ML estimates (not calculations)

| crystal | symmetry | system | functional | surface energy [J m⁻²] |
|---|---|---|---|---|
| HfV2C | P4/nmm, tetragonal | (001) surface plane | ML-r2SCAN | 2.07 |
| InAg3Au2 | R32, rhombohedral | (11-20) surface plane | ML-r2SCAN | 0.83 |
| Sn20Pd3Rh2 | Cmcm, orthorhombic | (010) surface plane | ML-r2SCAN | 0.52 |
| RbHf8Ta2Ti2N17 | P-1 | (100) surface | ML-r2SCAN | 0.60 |